At the ML-PBE0 level, N vacancy in BaWN3 (P21/c) (remark: further charges may be stable) shows a (+/0) defect level above the top of the valence band of 1.6 eV.
According to ML-DFT-r2SCAN, NaLi3Be2F8 (Ima2) has a bulk modulus of 48 GPa.
According to ML-r²SCAN with HSE06 band edges, the Zr3In/CdSe(0001) interface (remark: this method failed a lab check) has a Φ_Bn of -0.5 eV.
At the ML-DFT-r2SCAN level, a dilute Zn solute in Mn (Im-3m) shows a solution energy referenced to the solute's elemental chemical potential of -0.2 eV.
At the ML-DFT-r2SCAN level, Mn15Zn12Ga2As2 (C2/m) shows a predicted band gap of 0.0 eV.
At the ML-r²SCAN+rVV10 level, amorphous SiO2-In2O3-TiO2 (14.3 mol% In2O3 and 12.6 mol% TiO2, balance SiO2) (remark: a learned potential made the glass) shows a Young's modulus of 72 GPa.
According to ML-r²SCAN+rVV10, amorphous Al68Fe32 oxide (remark: a learned potential made the glass) has a density of 3.8 g/cm^3.
According to ML-r²SCAN+rVV10, the (112) facet of tetragonal sodium zinc arsenide (NaZnAs) (No. 129) has an ionisation energy of 3.8 eV.